Neural-network predictions for known or invented materials (not simulated directly).

monoclinic LaBiS3 (P21/m); ML-r2SCAN shifted to the HSE06 gap; photovoltaic efficiency limit of a 0.5 μm film from direct optical transitions 16.7 %
rhombohedral SrPdZn2 (R-3); ML-DFT-r2SCAN; minimum plasma frequency 2.88 eV
orthorhombic AuCo (Pnma); ML-DFT-PBEsol; cell volume per atom 14.0 Å³ per atom
SrBe2SeO2 (Fm-3m); ML-DFT-r2SCAN; hole polaron binding energy 151 meV
triclinic RbMg9Cl14 (P-1); ML-DFT-r2SCAN; elastic modulus c44 13.4 GPa
tetragonal ScZnAl6 (P4/mmm); ML-DFT-r2SCAN; reflectance at a wavelength of 650 nm 73.3 %
Cs2Ga2Ti3O10 (I4/mmm); ML-r2SCAN shifted to the HSE06 gap; n(E ⊥ c) at 589 nm 1.95
rhombohedral BaHf4Se8 (R-3m); ML-r2SCAN+rVV10; luminous transmittance of a 10 nm thick film 65.5 %
rhombohedral Y3In4 (R-3); ML-DFT-r2SCAN; lowest of the three principal unscreened plasma energies 2.61 eV
hexagonal Zr5InAg3 (P63/mcm); ML-DFT-r2SCAN; ρ × λ (worst axis) 31.6 ×10⁻¹⁶ Ω m²
Sr3Te2O9 (P63/mmc); ML-r2SCAN shifted to the HSE06 gap; Abbe value 43.6
monoclinic CaSc2Te4 (C2), at T = 300 K; ML-r2SCAN+rVV10; median velocity of the phonons responsible for heat conduction 1.85 km s⁻¹
rhombohedral LaNiAg2 (R3m); ML-DFT-r2SCAN; interband ε2 at 1.25 eV 25.1
monoclinic Sr3IrO6 (P21/c); ML-r2SCAN+rVV10; gap to the next-higher conduction band in the same spin channel 0.10 eV
YGa2Pt2 (Cmcm); ML-DFT-r2SCAN; solar-weighted absorptance of an optically thick sample 39.8 %
monoclinic KLaGeSe4 (P21); ML-r2SCAN+rVV10 and r2SCAN; largest shear piezoelectric modulus d 15.3 pC/N
Ga0.5625Al0.4375N/In0.125Al0.75Ga0.125N heterojunction on a (0001) Al0.6875Ga0.3125N substrate; ML-HSE06 + spin-orbit coupling; predicted Eg(first layer) 4.23 eV
orthorhombic Y6Pr5Sn (Cmmm); ML-DFT-r2SCAN; interband ε2 at 1.25 eV 32.4
monoclinic Ga(AsO4)2 (C2/m); ML-r2SCAN+U+rVV10 shifted to the HSE06 gap; real refractive index (589 nm) 1.81
a-InSiOx (In:Si = 53:47); ML-r2SCAN+rVV10 (remark: a learned potential made the glass); mean bond length ⟨d⟩ 1.949 Å
trigonal Cu2ZnS2 (P-3m1); ML-r2SCAN shifted to the HSE06 gap; real refractive index (589 nm) 3.18
orthorhombic K4Ca3NiS4F4 (Pnma); ML-DFT-r2SCAN; gap to the next-higher conduction band in the same spin channel 0.01 eV
cubic CaAlZnAg3 (F-43m); ML-DFT-r2SCAN; plasmonic FOM (−Re ε/Im ε) at 633 nm 1.09
TiAl3(001)/cubic LaAlO3(100) Schottky contact; ML-r2SCAN+rVV10 with HSE06 band edges (remark: this method failed a lab check); ΦBp 4.02 eV